These calculated values have been blurred a little, so none is exact

1. baddeleyite-type HfO₂, S substituting for O: approximate HSE06 (0/−) charge transition level above the VBM 5.77 eV
2. α-Al₂O₃ (R-3c), Ca substituting for Al next to C substituting for Al: approximate HSE06 (remark: C_Al–Ca_Al(-4) has rearranged away from the named sites; the host may rearrange around C_Al–Ca_Al(-4); C_Al–Ca_Al(-4) may not be converged) (3−/4−) charge transition level above the VBM 6.64 eV